Surrogate-model predictions

crystal, case, method, pair binding energy (energy cost of separating the pair) for La_{In}^+1 + Y_{In}^0 → (La_{In}-Y_{In})^+1 [eV]
bixbyite In2O3, (Y_{In} + La_{In}) complex, estimated HSE06, 0.08